Rough figures, taken from calculations and perturbed at random

formula	symmetry	system	functional	remark	result
HfO2	No. 29	pair made of F on the O site and the H interstitial	approximate HSE06	-	binding energy (positive if they attract) (F_O(+1) + H_i(-1) → F_O–H_i(0)) 0.33 eV
rutile SnO2	No. 136	pair made of Ta on the Sn site and a Sn vacancy	approximate HSE06	the host may rearrange around Ta_Sn–v_Sn(0); Ta_Sn–v_Sn can rearrange into a lower defect	transition level above valence band (0/-2) 2.32 eV
C	Fd-3m	Si on C's site next to Sn on C's site	approximate HSE06	-	binding energy (positive if they attract) (Fermi level at the valence band's top) -0.73 eV
α-quartz SiO2	-	pair made of a Si vacancy and the Li interstitial	approximate HSE06	the host may rearrange around v_Si–Li_i(+1); the host may rearrange around v_Si–Li_i(0)	transition level above valence band (+1/0) 1.88 eV
hexagonal La2O3	-	diffusion of interstitial Al, 3+ charge state	approximate r2SCAN	The lowest form distorts the whole of the smaller supercell, so paths through it had only the larger one's lighter search; The lowest form's or the saddle's largest moves, in the smaller cell and then in HSE06, add up to over 0.8 Å, so HSE06's value is less sure	migration barrier (within the (0 0 1) plane) 1.32 eV
BN	F-43m	Cl migration by the interstitial mechanism, zinc-blende, charge -1	approximate r2SCAN	The final single points moved r2SCAN's barrier by +0.13 eV, so it depends on the k-points, or on which electronic state a run finds; At the highest saddle the closed shell isn't the lowest electronic state; If the spin changes on the way, to 2 unpaired electrons, the barrier in r2SCAN in the smaller cell could be as low as 2.69 eV	migration barrier (in all three dimensions) 2.71 eV
wurtzite GaN	-	pair made of Be on the Ga site and the F interstitial	approximate HSE06	Be_Ga–F_i can rearrange into a lower defect; F_i can rearrange into a lower defect	binding energy (positive if they attract) (Be_Ga(-1) + F_i(+1) → Be_Ga–F_i(0)) 2.41 eV
m-ZrO2	-	pair made of Cl on the O site and Ge on the Zr site	approximate HSE06	Cl_O–Ge_Zr(+5) may not be converged; the host may rearrange around Cl_O–Ge_Zr(+5)	transition level above valence band (+5/+1) 0.57 eV
4H-SiC	No. 186	pair made of N on the C site and Sc on the Si site	approximate HSE06	-	binding energy (positive if they attract) (N_C(+1) + Sc_Si(-1) → N_C–Sc_Si(0)) 1.69 eV
diamond cubic Si	No. 227	pair made of substitutional N and substitutional Zn	approximate HSE06	-	transition level above valence band (0/-1) -0.1 eV
rock-salt ZrN	-	N-vacancy-assisted migration of N-site P	approximate r2SCAN	-	migration barrier (in all three dimensions) 3.94 eV
α-quartz GeO2	-	diffusion of interstitial Cr, 2+ charge state, unpaired electrons: 4	approximate r2SCAN	-	migration barrier (along [0 0 1]) 0.21 eV
bixbyite In2O3	Ia-3	N on O's site next to W on In's site	approximate HSE06	-	binding energy (positive if they attract) (Fermi level at the conduction band's bottom) 1.8 eV
2H-AlN	-	pair made of C on the N site and Ti on the Al site	approximate HSE06	C_N–Ti_Al(+4) may not be converged	transition level above valence band (+4/+1) -0.07 eV
θ-Al2O3	-	Al-vacancy-assisted migration of Al-site Be, 4- charge state	approximate HSE06	The guest and the vacancy have formal charges of one sign, so they may repel, and be kept together only by the definition	migration barrier (along [0 1 0]) 2.28 eV
beta-Si3N4	P63/m	Hf on Si's site next to O on N's site	approximate HSE06	the host may rearrange around Hf_Si–O_N(-1)	transition level above valence band (+1/-1) 4.5 eV
orthorhombic YF3	-	diffusion of interstitial Si, 4+ charge state	approximate r2SCAN	1 of the search's elastic bands or relaxations gave no result, which could hide a lower path	migration barrier (along [0 1 0]) 2.33 eV
anatase (TiO2)	-	pair made of the H interstitial and the H interstitial	approximate HSE06	-	binding energy (positive if they attract) (between neutral defects) -0.13 eV
SiGe	F-43m	Br migration by the interstitial mechanism, ordered zinc-blende, charge +1	approximate r2SCAN	At the highest saddle the closed shell isn't the lowest electronic state	migration barrier (in all three dimensions) 1.76 eV
beta-Ga2O3	No. 12	pair made of In on the Ga site and N on the O site	approximate HSE06	-	binding energy (positive if they attract) (between neutral defects) -0.33 eV
zinc-blende CdTe	F-43m	As on Te's site next to P on Te's site	approximate HSE06	the host may rearrange around As_Te(+1); the host may rearrange around P_Te(+1)	binding energy (positive if they attract) (As_Te(+1) + P_Te(+1) → As_Te–P_Te(+2)) 0.84 eV
rhombohedral perovskite LaAlO3	-	pair made of Ca on the La site and N on the O site	approximate HSE06	-	transition level above valence band (+4/+3) 1.48 eV
BeO	P63mc	F migration by the vacancy mechanism, wurtzite, on O's site, paired with a vacancy of O, charge +3	approximate HSE06	The guest and the vacancy have formal charges of one sign, so they may repel, and be kept together only by the definition	migration barrier (within the (0 0 1) plane) 2.61 eV
rock-salt MgO	-	pair made of F on the O site and a Mg vacancy	approximate HSE06	-	transition level below conduction band (0/-1) 5.61 eV
bixbyite Y2O3	-	pair made of Al on the Y site and the O self-interstitial	approximate HSE06	-	binding energy (positive if they attract) (Al_Y(+1) + O_i(+1) → Al_Y–O_i(+2)) 0.97 eV
zinc-blende ZnSe	-	diffusion of interstitial Ca, 2+ charge state	approximate HSE06	-	migration barrier (in all three dimensions) 1.77 eV
HfZrO4	Pc	Al on Hf's site next to Si on Hf's site, an ordered alloy	approximate HSE06	the host may rearrange around Al_Hf–Si_Hf(+1); the host may rearrange around Al_Hf–Si_Hf(+2)	transition level above valence band (+2/+1) 0.41 eV
InGaZnO4	No. 10	pair made of an In vacancy and the H interstitial, ordered alloy structure	approximate HSE06	-	transition level above valence band (-1/-2) 1.24 eV
cubic BAs	-	B vacancy	approximate HSE06	-	transition level above valence band (-2/-3) 1.31 eV
zircon (ZrSiO4)	-	pair made of Al on the Si site and an O vacancy	approximate HSE06	-	binding energy (positive if they attract) (Al_Si(-1) + v_O(-1) → Al_Si–v_O(-2)) -0.37 eV
CuAu-I ordered InGaAs2	P-4m2	interstitial H next to interstitial H, an ordered alloy	approximate HSE06	-	binding energy (positive if they attract) (H_i(+1) + H_i(+1) + 2 e⁻ → H_i–H_i(0)) 1.27 eV
diamond-cubic Ge	No. 227	S–vacancy pair	approximate HSE06	-	transition level above valence band (0/-1) 0.38 eV